Estimates from a network trained on simulations (not simulated directly)

We ran ML-r²SCAN+rVV10 on the (0 0 1) surface plane of Hg5Mo2O20Sn3Tl10 (P-1) and found that its surface energy σ is 0.3 J/m2.

We ran ML-r²SCAN with hybrid band edges on the Ta0.9Mg0.1O2.5/4H-SiC heterojunction (remark: a learned potential made the glass; this method failed a lab check) and found that its conduction band step from 4H-SiC to Ta0.9Mg0.1O2.5 is 0.4 eV.

We ran ML-hybrid DFT (HSE06) on BeNbO8Sc3 (Cmcm) and found that its ε_inf is 3.9.

When Cr8F48Mo7Sb (R-3) is calculated with ML-r²SCAN+U, the electron effective mass is 8 m_0.

We ran ML-DFT (r2SCAN) on amorphous Zr87Te13 oxide (remark: a learned potential made the glass) and found that its total dielectric constant (electronic + ionic) is 23.

When S in dilute solid solution in C (P63/mmc) is calculated with ML-r²SCAN+rVV10, the heat of solution with respect to the pure elemental solute is 4.5 eV.

We ran ML-r²SCAN+U on YMg2O4 (P-1) and found that its mh is 4 m_0.

We ran ML-r²SCAN with HSE06 band edges on N_O in Bi2O2Se3Sr2 (C2/m) (remark: further charges may be stable) and found that its transition level ε(-/0) measured from the VBM is 0.2 eV.

We ran ML-DFT (r2SCAN) on Ge15Nb16Sn (Cm) and found that its G-modulus is 81 GPa.

When ZrCo(PO4)2 (P21/m) is calculated with ML-hybrid DFT (HSE06), the estimated E_gap is 4.6 eV.

We ran ML-r²SCAN with HSE06 band edges on Bi on Pb's site in Ca2PbSi3O9 (P-1) (in the growth that favours it most) (remark: further charges may be stable) and found that its formation energy for EF in the middle of the band gap is 0.2 eV.

When Cu4NO4 (P-1) is calculated with ML-r²SCAN+U+rVV10, the formation energy is -0.5 eV/atom.

When the (1 1 1) surface plane of GeMn7O16Zn8 (Cm) is calculated with ML-DFT (r2SCAN), the surface energy σ is 0.9 J/m2.

We ran ML-r²SCAN, quasi-harmonic to first order on AlGe5Ni3Zn (Immm) and found that its direction-averaged linear expansion coefficient αL(300 K) computed with the r2SCAN functional is 15 10⁻⁶/K.

We ran ML-DFT (r2SCAN) on Mg2Ge (Fm-3m) and found that its static εr is 20.

When Fe11Co6Ni (Pmc21) is calculated with ML-DFT (r2SCAN), the G-modulus is 92 GPa.

When fcc Th(111) on top of cubic Ba2MgWO6(100) is calculated with ML-r²SCAN+rVV10 with HSE06 band edges (remark: this method failed a lab check), the n-type Schottky barrier is 0.4 eV.

We ran ML-r²SCAN+rVV10 on Zr6Sc9Ge6Te3S8 (Amm2) and found that its G-modulus is 61 GPa.

When the CuPd(110)/MgF2(101) interface is calculated with ML-r²SCAN+rVV10 with HSE06 band edges, the n-type Schottky barrier is 3.6 eV.

We ran ML-r²SCAN+rVV10 with HSE06 band edges on CuAu(101) on BeAl2O4(101) (olivine structure) and found that its n-type Schottky barrier is 5.0 eV.

We ran ML-r²SCAN+U on O3PdZn (C2/m) and found that its G-modulus is 44 GPa.

We ran ML-r²SCAN+rVV10 on SiSO4 (Pnma) and found that its estimated E_gap is 6.0 eV.

When the amorphous SiO2/HfO2 interface modified by an oxide layer of 50 at.% Lu and 50 at.% V on a cation basis is calculated with ML-DFT (r2SCAN) (remark: a learned potential made the glass; this method failed a lab check; the HfO2 is largely crystalline), the threshold voltage shift ΔVth is -0.12 V.

When the (100) surface of Na2CuTa2O7 (C2/c) (from the bulk band edges) is calculated with ML-hybrid DFT (HSE06), the ionization potential (IP) is 5.7 eV.

We ran ML-r²SCAN+rVV10 on the (1 0 0) surface plane of Cs2SnTe3 (C2/m) (from the bulk band edges) and found that its ionization potential (IP) is 4.3 eV.

We ran ML-hybrid DFT (HSE06) on Si_As in As2La (P21/c) (remark: further charges may be stable) and found that its transition level ε(-/0) measured from the VBM is 0.1 eV.

We ran ML-DFT (r2SCAN) on amorphous W69B24C7 (remark: a learned potential made the glass) and found that its ρ is 16.3 g/cm^3.

When the (0001) surface plane of BaPdSn (R-3m) is calculated with ML-DFT (r2SCAN), the surface energy σ is 0.5 J/m2.

When Ta_Ti in Ba2S4Ti (Pnma) is calculated with ML-r²SCAN+rVV10 with HSE06 band edges (remark: further charges may be stable), the transition level ε(0/+) measured from the VBM is 2.6 eV.

When the (1 1 2) surface plane of CaLuO4Y (Pnma) is calculated with ML-r²SCAN+rVV10, the ionization potential (IP) is 5.4 eV.

We ran ML-DFT (r2SCAN) on the (001) surface of C6H16B10 (P-1) (from the bulk band edges) and found that its ionization potential (IP) is 6.5 eV.

When Au3Bi2In2 (C2/m) is calculated with ML-DFT (r2SCAN), the G-modulus is 13 GPa.